Provenance: each value below was estimated by a machine-learned model emulating the named method, and none was calculated or measured. Some random noise has been added.

The ML-estimated r2SCAN+rVV10 data give the work of separation after relaxation for an interface holding B at 5.3 atoms per nm² between Sn(100) and Co-ended FeSi-type CoSi(111) (remark: this method has passed no lab check, and failed one on pairs that react) as 1.6 J/m2.
Result for an interface holding 1.3e15 B atoms per square centimetre between Ni(111) and KTaO3(110) (cubic perovskite structure) (remark: not checked against measurements), ML-estimated r2SCAN level, relaxed film-substrate work of separation: 1.4 J/m2.
Within the ML-estimated r2SCAN+rVV10 approximation, the relaxed work of separation (cost per unit area of detaching the film, with the impurity on the more favourable face) for Mo-ended Mo2B(001) (CuAl2 structure) covered first with C at an areal density of 9.8 nm^-2 and then with W(110) (remark: this method has passed no lab check, and failed one on pairs that react) takes the value 5.71 J/m².
The work of separation (relaxed, with the impurity staying on whichever surface gives the lower energy) obtained with ML-estimated r2SCAN for the Ir(111)/baddeleyite-type ZrO2(-111) boundary decorated with a sheet density of 2.3e14 Mn atoms per cm² (remark: not checked against measurements) is 1.1 J/m².
When an interface holding C at 4.8 atoms per nm² between Ru(0001) and Si-ended X1 oxyorthosilicate-type La2SiO5(010) (remark: this method failed a lab check: a work of adhesion's change between two substrates) is treated with ML-estimated r2SCAN+rVV10, the separation energy per unit area (after relaxation, impurity kept on the side that minimizes the energy) is about 1.09 J/m².
The relaxed film-substrate work of separation obtained with ML-estimated r2SCAN+rVV10 for a film of Mg(0001) on FeB-type TiB(210) with O at 0.89 monolayer coverage at the interface (remark: this method has passed no lab check, and failed one on pairs that react) is 1.2 J/m2.
The relaxed separation work (lower of the values for leaving the impurity on the film or on the substrate) for W2C(111) (ζ-Fe2N structure) coated with Sn(100), with 5.1 C atoms per square nanometre at the boundary (remark: not checked against measurements), according to ML-estimated r2SCAN, is 1.2 J/m2.
The short answer is that the ML-estimated r2SCAN work of separation (relaxed, with the impurity staying on whichever surface gives the lower energy) for the interface between Ta(110) and rock salt-type TiN(110) containing a sheet density of 6.8e14 N atoms per cm² (remark: not checked against measurements) is 2.4 J/m2.
The predicted work of separation (relaxed, with the impurity staying on whichever surface gives the lower energy) for CuZn(110) on La2O3(0001) (A-type sesquioxide structure) with a sheet density of 1.2e15 Mn atoms per cm² where the two meet (remark: this method failed a lab check: a work of adhesion's change between two substrates), using ML-estimated r2SCAN+rVV10, is about 2.00 J/m2.
[ML-estimated r2SCAN] The relaxed work of separation for Sn(100) deposited over 11.9 atoms of Cr per square nanometre on rock salt-type VN(001) (remark: not checked against measurements) is about 3.4 J/m2.
Going by ML-estimated r2SCAN, the relaxed separation energy per unit area for the interface between Co(0001) and AlN(10-10) (wurtzite structure) containing 0.33 ML of C (remark: not checked against measurements) should be about 3.1 J/m².
Modelling Ag(111) bonded to Si-ended V3Si(111) (A15 structure) with 4.4 atoms of F per square nanometre in between (remark: not checked against measurements) with ML-estimated r2SCAN, one finds that the work of separation (relaxed separated slabs minus the joined interface, per unit area, with the impurity on its preferred side) is 0.48 J/m2.
